Estimates, from a fitted model

# ML-estimated linear thermal expansion coefficient [10⁻⁶/K]; ML-estimated highest Raman-active frequency [cm⁻¹]; ML-estimated average volume per atom [Å³]; ML-estimated bulk modulus [gigapascals]; ML-estimated modulus of rigidity [GPa]
CoC4Cl6: 26.1 1312 23 11 5.2
Ca3.75Cd1.25P3H0.89Cl0.04O12.89F0.09: 11.2 1518 12.3 90 38.9
Nb3Li3B2O12: 9.0 1222 10.7 120 57
V0.68Mo0.32: 7.4 316 14.3 210 55
Al1.977Fe0.0238Sc0.0042Si0.995O5: 7.0 1087 10.1 170 102
Ta4YbGdO13: 5.4 894 12.3 180 88
V2Sn3O8: 10.7 803 14.1 59 35.0
SmNa6Br9: 38.3 193 30 17 8.9
NbHf2Dy3Ba2O13: 7.9 807 14.2 140 76
B3.99CSi0.01: 4.0 1626 7.6 240 190
SeB3: 6.2 1233 12.1 100 87
Nb3Sn0.81Ge0.09: 9.3 212 18.3 160 43.9
AgLaO2: 4.5 573 19.3 90 26.0
FeTaSbO6: 4.4 846 11.4 200 89
Cr0.95V0.05O2: 6.8 720 9.5 230 100
AuLaAs2: 14.9 176 22 90 38.3
Cd3GeBr2O4: 12.1 705 17.7 66 23.1